| formula | symmetry | method | result |
|---|---|---|---|
| Mg3 O5 Ti1 | Cmcm, #63 | ML-r2SCAN, quasi-harmonic to first order | average linear CTE at 300 K (r2SCAN) 11.9 ×10⁻⁶ K⁻¹ |
| Ba4Ca2Si2SnO12 | P1 | ML-r2SCAN | average linear thermal expansion coefficient at 300 K 10.9 ×10⁻⁶ K⁻¹ |
| ordered Zn0.75Cd0.25S | R3m, #160 | ML-r2SCAN+rVV10, quasi-harmonic to first order | average linear CTE at 300 K (r2SCAN) 6.1 ×10⁻⁶ K⁻¹ |
| Ag1 Co1 La1 Si2 | I-4m2, #119 | ML-r2SCAN, quasi-harmonic to first order | average linear CTE at 300 K (r2SCAN) 11.4 ×10⁻⁶ K⁻¹ |
| Lu1 O2 Tl1 | R-3m, #166 | ML-r2SCAN, quasi-harmonic to first order | average linear CTE at 300 K (r2SCAN) 10.4 ×10⁻⁶ K⁻¹ |
| O4 P1 Sb1 | Cmcm, #63 | ML-r2SCAN, quasi-harmonic to first order | average linear CTE at 300 K (r2SCAN) 12.8 ×10⁻⁶ K⁻¹ |
| Al2 Ba4 Dy2 Ni1 O11 | C2/m, #12 | ML-r2SCAN, quasi-harmonic to first order | average linear CTE at 300 K (r2SCAN) 10.6 ×10⁻⁶ K⁻¹ |
| Sn9Ir5Ru10 | P3 | ML-r2SCAN | average linear thermal expansion coefficient at 300 K 7.6 ×10⁻⁶ K⁻¹ |